Approximate values from a learned model:

With ML-DFT (r2SCAN), we obtain for the (10-13) Pd3La4 surface (space group P6/mmm, No. 191) a specific surface energy of 0.86 J/m². Calculations on SnS (tin monosulfide) (space group Cmc21, No. 36) with ML-DFT (r2SCAN) yield a high-frequency dielectric constant ε∞ (r2SCAN) of 12.0. With ML-r²SCAN+rVV10, we obtain for amorphous Si24.9Sr10.1Ba8.7O31.5N24.8 (remark: a learned potential made the glass) a mass density of 3.96 g cm⁻³. Calculations on WTa3In3RbO12 (space group R-3m, No. 166) with ML-DFT (r2SCAN) yield an intraband plasma frequency of 2.03 eV.